Estimated by a model fitted to DFT

{"compound": "Fd-3m LaRu2(110) on Pnma Pd3B(001)", "method": "ML-predicted r²SCAN+rVV10", "interfacial work of separation [J m⁻²]": 3.4}
{"compound": "interface between Pd(001) and IrO2(100) (rutile type)", "method": "ML-predicted r²SCAN+rVV10", "remark": "this method has passed no lab check, and failed one on pairs that react", "interfacial work of separation [J m⁻²]": 2.5}
{"compound": "NbGe2(10-11)/Hf3Te2(001) interface", "method": "ML-predicted r²SCAN+rVV10", "interfacial work of separation [J m⁻²]": 0.8}
{"compound": "PtSn(10-10)/BaSrTi2O6(100) [perovskite (110)] interface", "method": "ML-predicted r²SCAN+rVV10", "remark": "this method failed a lab check: work of separation", "interfacial work of separation [J m⁻²]": 1.1}